Pm-3m TlCl(100) on P42/nmc ZrO2(101) by ML-r2SCAN+rVV10 with HSE06 band edges => valence offset (film less substrate) 2.61 eV
(110) O4 Si1 Ti1 surface [I41/a], from the bulk band edges by ML-r2SCAN => ionization energy 8.27 eV
thallium manganese chloride (Tl2MnCl6) [R-3] by ML-r2SCAN+U+rVV10 => mean electron mass 1.83 m_e
scandium gallium tungsten oxide (ScGaWO6) [C2/c], (111) surface plane by ML-r2SCAN => surface energy 0.96 J/m2
tetragonal SnO (001) on orthorhombic BaZnF4 (110), fit 2 by ML-r2SCAN+rVV10 with HSE06 band edges => valence offset (film less substrate) 4.19 eV
Sr7Yb4MgMo4O24 [P1], at 300 K by ML-r2SCAN+U => isotopically pure lattice thermal conductivity 2.24 W/(m K)
monolayer WSSe (S side down) on ZrSiTe by ML-r2SCAN+rVV10 => unrelaxed work of separation 0.28 J/m²
(103) intermetallic GdReCo surface [Imma] by ML-r2SCAN => surface energy 1.93 J/m2